Estimated by a model fitted to DFT

crystal, method, remark, work of separation [J/m²]
B6As(10-11)/ZnTe(110), surrogate r²SCAN+rVV10, -, 1.5
Pd16S7(110)/ZnTe(110), surrogate r²SCAN+rVV10, this method failed a lab check: work of separation, 1.3
SrF2(111)/TbN(100), surrogate r²SCAN+rVV10, -, 0.6
NiGe(101)/TlBiS2(0001), surrogate r²SCAN+rVV10, this method failed a lab check: work of separation, 0.6
Mo2C(101)/W2C(101), surrogate r²SCAN+rVV10, -, 6.9
InSe(0001) [P63/mmc]/KErS2(0001), surrogate r²SCAN+rVV10, -, 0.2
P63/mmc Cd(0001) on F-43m CdTe(110), surrogate r²SCAN+rVV10, this method failed a lab check: work of separation, 0.4
Y4C5(010)/SrCuAs(0001), surrogate r²SCAN+rVV10, this method failed a lab check: work of separation, 1.2
HoTl(100)/Pt(100), surrogate r²SCAN+rVV10, -, 5.3
Mg(10-11)/ScNi2(100), surrogate r²SCAN+rVV10, -, 2.5
F-43m CuI(100) on Fm-3m SnF3(100), surrogate r²SCAN+rVV10, -, 0.4
HfN(100)/Os(10-10), surrogate r²SCAN+rVV10, -, 4.1
CaZn2P2(0001)/SnS2(0001), surrogate r²SCAN+rVV10, -, 0.3
Fe3Al2Si4(001)/CaAgAs(10-10), surrogate r²SCAN+rVV10, this method failed a lab check: work of separation, 2.2
Ti3Al(10-10)/Pt3Si(110), surrogate r²SCAN+rVV10, -, 5.1
BaMg2P2(0001)/monoclinic BiVO4(010), surrogate r²SCAN+rVV10, -, 1.2
Ag2ZnSnS4(001)/Cs2HgO2(001), surrogate r²SCAN+rVV10, -, 0.5
Mg3NF3(100)/YF3(010), surrogate r²SCAN+rVV10, -, 0.6
AgMg(110) on Bi2O3(010) (bismite structure), surrogate r²SCAN+rVV10, this method failed a lab check: a work of adhesion's change between two substrates, 0.8
Sb2Se3(100)/BiSe2(100), surrogate r²SCAN+rVV10, -, 0.5
Pnma TiB(101) on Pnnm InS(010), surrogate r²SCAN+rVV10, this method failed a lab check: work of separation, 3.7
YCo5(0001)/V2GaC(0001), surrogate r²SCAN+rVV10, -, 5.3
MoB(001)/Lu(10-11), surrogate r²SCAN+rVV10, -, 3.8
MgCu2(100)/SrPd5(11-21), surrogate r²SCAN+rVV10, -, 3.4